Approximate values from a learned model.

ML-r²SCAN+rVV10 gives PdHg(110) deposited on MgB9N(0001) (remark: this method failed a lab check) a work per unit area to separate the interface into two free surfaces of 2.32 J/m².
ML-r²SCAN+rVV10 predicts that At2 Au1 Ca2 K2 P1 [Cmcm] has a predicted E_g of 1.26 eV.
ML-r²SCAN+rVV10 with HSE06 band edges predicts that Sr3SiO5(110) covered by Er(0001) (remark: this method failed a lab check; 4f levels left out) has a barrier height Φ_Bn of 1.81 eV.
ML-r²SCAN+rVV10 gives B24 H26 N4 [P-1] a m_h* of 9.8 m₀.
ML-r²SCAN+rVV10 with HSE06 band edges predicts that nitrogen incorporated on the tellurium sublattice (NTe) in Bi3 Sb1 Te6 [R-3m] (Δμ at the growth limit of lowest defect ΔH_f) (remark: further charges may be stable) has a ΔH_f (E_F = E_VBM + E_g/2) of 3.17 eV.
ML-r2SCAN predicts that LaPdSi [P63/mmc] has a ħω_p of 4.20 eV.
ML-r2SCAN predicts that Ga1 P1 Sb4 Se2 [P2/m] has a shear modulus μ of 21.1 GPa.
ML-r²SCAN+rVV10 gives orthorhombic SrZrO3(010) deposited on Sn(100) (remark: this method failed a lab check) a work per unit area to separate the interface into two free surfaces of 0.82 J/m².
ML-r²SCAN+rVV10 gives the (0001) surface of SrIn2Te2Se2 [R-3m] an ionization potential of 5.84 eV.
ML-r²SCAN with HSE06's shift predicts that amorphous PbLaZrOxNy (Pb:La:Zr = 42:33:25, O:N = 45:55) (remark: a learned potential made the glass; this method failed a lab check) has a predicted optical band gap E_g from the Tauc plot of 2.32 eV.
ML-r2SCAN gives Nb dissolved in Mo at 450 K a grain boundary segregation free energy of -0.16 eV.
ML-r2SCAN gives amorphous Al19B10Co13Fe58 (remark: a learned potential made the glass) a volumetric mass density of 6.65 g/cm3.
ML-r2SCAN gives a (100)-oriented surface of Fe5 Nb1 [Amm2] a r2SCAN-calculated adsorption energy E_ads for NH3 of -1.12 eV.
ML-HSE06 gives Cr3 La7 N6 P2 Zn1 [Pnnm] a predicted E_g of 0.00 eV.
an ML model of the study of a defect (r²SCAN, against HSE06's band edges) gives cobalt incorporated on the silicon sublattice (CoSi) in Ag2 Cd1 S3 Si1 Te1 [Cm] (remark: further charges may be stable) a defect formation energy at mid-gap under the most favorable growth conditions of 0.99 eV.
ML-r2SCAN predicts that amorphous As49Ge20Te31 (remark: a learned potential made the glass) has a static relative permittivity ε_r of 19.5.
ML-r2SCAN gives Co5Si3 [I4/mcm] a ħω_p of 2.49 eV.
ML-r²SCAN+D3 gives amorphous Ga37Ge53S10 (remark: a learned potential made the glass) a predicted E_gap (excl. tail states) of 1.51 eV.
ML-r2SCAN predicts that Ru4 Sb1 Te3 [Pm] has a predicted E_g of 0.00 eV.
ML-r²SCAN with HSE06 band edges predicts that iridium incorporated on the calcium sublattice (IrCa) in barytocalcite Ba0.5Ca0.5CO3 (remark: further charges may be stable) has a trap level E_t − E_v (0/-) of 4.02 eV.
ML-r2SCAN gives a (01-12)-oriented surface of Cd2 O6 Ta1 Y1 [R3] a surface energy per unit area of 1.17 J/m².
ML-r2SCAN gives SrCaCu4Ag2S4Cl4 [C2/m] a shear modulus μ of 16.8 GPa.
ML-r²SCAN+rVV10 with HSE06 band edges gives iron incorporated on the tantalum sublattice (FeTa) in Ag3 S4 Ta1 [P-43m] (remark: further charges may be stable) a trap level E_t − E_v (0/-) of 0.99 eV.
ML-r²SCAN+rVV10 gives Cs1 Ga3 Te4 [Cmmm] an incompressibility of 19.5 GPa.